Properties predicted by machine learning for real and hypothetical materials (not calculations).

According to ML-r²SCAN, tetragonal Cu$_2$Pt (I4$_1$/amd) has an ε″ (interband, 2 eV) of 20.1.